Estimated by a model fitted to DFT

Q: What does ML-predicted hybrid DFT (HSE06) give for interstitial Li next to interstitial vanadium (V, which isn't a vacancy) in HfO2 in Pca21?
A: The pair binding energy (energy cost of separating the pair) for Fermi level in the middle of the gap is -0.21 eV.